Estimates from a network trained on simulations (not first-principles results)

We ran ML-r²SCANh on orthorhombic RaSm2O4 (space group Pnma) and found that its electronic permittivity is 4.0.

We ran ML-HSE06 on trigonal La2SeS2 (space group P-3m1) and found that its electronic permittivity is 6.1.

We ran ML-HSE06 on monoclinic MgBeH2O2F2 (space group C2/c) and found that its electronic permittivity is 2.1.

When triclinic Zr14VGeO32 (space group P1) is calculated with ML-HSE06, the electronic permittivity is 4.5.

We ran ML-r2SCAN on orthorhombic CH4O2N2 (space group P212121) and found that its electronic permittivity is 2.4.

When monoclinic SrAlSbO5 (space group C2/c) is calculated with ML-r²SCAN and HSE06, the electronic permittivity is 3.2.

When AlVO4 (space group C2221) is calculated with ML-HSE06, the electronic permittivity is 2.4.

When Hg3BeTe4 (space group I-42m) is calculated with ML-r2SCAN, the electronic permittivity by r2SCAN is 12.

When orthorhombic Ba2MnTe3 (space group Cmcm) is calculated with ML-HSE06, the electronic permittivity is 6.0.

When rhombohedral yttrium fluoride (YF3) (space group R-3c) is calculated with ML-r2SCAN, the electronic permittivity is 2.0.

We ran ML-r2SCAN on trigonal CaScS2F (space group P-3) and found that its electronic permittivity is 5.1.

When monoclinic Na3ScAs2Se6 (space group C2/m) is calculated with ML-HSE06, the electronic permittivity is 9.

We ran ML-r²SCAN+U+rVV10 and HSE06 on trigonal MnNbCl6 (space group P-31c) and found that its electronic permittivity is 4.0.

When GdCuOSe (space group P4/nmm) is calculated with ML-r2SCAN, the electronic permittivity is 7.3.

We ran ML-r2SCAN on tetragonal Na2ZnSiS4 (space group I-4) and found that its electronic permittivity by r2SCAN is 4.1.

We ran ML-r2SCAN on triclinic Mg2Sc2Se5 (space group P1) and found that its electronic permittivity is 7.0.

We ran ML-r2SCAN on tetragonal Ba5TaBN6 (space group P4mm) and found that its electronic permittivity is 5.7.

When Ba2VCl6 (space group P21/c) is calculated with ML-r2SCAN, the electronic permittivity by r2SCAN is 3.1.

We ran ML-r2SCAN on erbium stannate pyrochlore and found that its electronic permittivity is 4.0.

When orthorhombic Y2CuO4 (space group Cmce) is calculated with ML-HSE06, the electronic permittivity is 4.4.

We ran ML-HSE06 on monoclinic copper metavanadate (CuV2O6) (space group C2/c) and found that its electronic permittivity is 3.9.

When SrZnB2O5 (space group C2) is calculated with ML-r2SCAN, the electronic permittivity by r2SCAN is 2.9.

We ran ML-HSE06, on the structure from r²SCAN+U on monoclinic ordered PbIn0.5Al1.5O4 (space group P21) and found that its electronic permittivity is 3.6.

We ran ML-HSE06, on the structure from r²SCAN on monoclinic GeSb2O6 (space group C2/c) and found that its electronic permittivity in HSE06 is 4.1.

We ran ML-r²SCAN+U and HSE06 on tetragonal Ca2BaO3F (space group P4/nmm) and found that its electronic permittivity is 3.1.

We ran ML-HSE06 on monoclinic ordered SnTe0.5S0.5 (space group P21/m) and found that its electronic permittivity is 17.

When tetragonal CuAlSnSe4 (space group I-4) is calculated with ML-r²SCAN and HSE06, the electronic permittivity is 7.3.

We ran ML-HSE06 on trigonal CuTcO4 (space group P3121) and found that its electronic permittivity is 4.1.

When HfTi3O8 (space group I-42m) is calculated with ML-r2SCAN, the electronic permittivity is 6.0.

When tetragonal BaAgCl4 (space group I4/mcm) is calculated with ML-HSE06, the electronic permittivity is 3.6.

We ran ML-r2SCAN on Sr2ScO3Cl (space group P4/nmm) and found that its electronic permittivity is 3.6.

When Li4BaTe3 (space group P4/mmm) is calculated with ML-HSE06, the electronic permittivity is 5.3.